Formula & Symmetry & Method & ρλ figure of merit along the worst transport axis [×10⁻¹⁶ Ω m²] \\
\hline
TaHgCuSe4 & Imma & ML-DFT-r2SCAN & 627 \\